Predictions of a model fitted to DFT (not first-principles results).

Calculations on NbCu2Co2 in Immm with ML-r²SCAN yield a largest local spin moment inside an integration sphere of 1.35 μB.